README: all listed values are machine-learned estimates of what the stated method would give and should not be cited as calculations or measurements. Some random noise has been added.

The predicted pair binding energy (neutral pair from neutral constituents, positive if bound) for a vacancy of Sc next to interstitial Co in cubic Sc2O3 (Ia-3), using ML-predicted HSE06 hybrid DFT, is about 9.0 eV.
According to ML-predicted r2SCAN meta-GGA, the interfacial work of separation for Zn(0001) bonded to ζ-Fe2N-type W2C(101) with F at 8.2 atoms per nm² in between (remark: not checked against measurements) equals 0.48 J m-2.
Using ML-predicted HSE06 hybrid DFT, we find that the binding energy (positive if they attract) (between neutral defects) for interstitial Co next to interstitial Pt in HfZrO4 (Pc, an ordered alloy) is 0.7 eV.
The entry for a Ge atom occupying a Ti lattice site paired with the N interstitial in anatase titanium dioxide records the ML-predicted HSE06 hybrid DFT binding energy (positive if they attract) (between neutral defects) as about 0.31 eV.
For the pair binding energy for neutral pair from neutral constituents (> 0 is attractive) of substitutional Br neighboring interstitial Pd in Si-I, ML-predicted HSE06 hybrid DFT yields 2.0 eV.
